# Surrogate-model predictions for real and hypothetical materials (not calculations)

With ML-r2SCAN with HSE06's shift, we obtain for amorphous Ta74Al26 oxide (remark: a learned potential made the glass; this method failed a lab check) an estimated optical band gap (Tauc) of 4.77 eV. With ML-HSE06+SOC, we obtain for the GaAs0.875P0.125–AlAs0.375P0.625 heterointerface grown on InP(001) (remark: this method failed a lab check) a valence band lineup (GaAs0.875P0.125 measured from AlAs0.375P0.625) of 0.67 eV. Calculations on ZnGeO2 (P-42c) with ML-r2SCAN+rVV10 yield a bulk elastic modulus of 48.6 GPa. Calculations on the HfN/Ga2AsP(110) metal-semiconductor junction with ML-DFT-r2SCAN yield an interface energy of 1.29 J/m².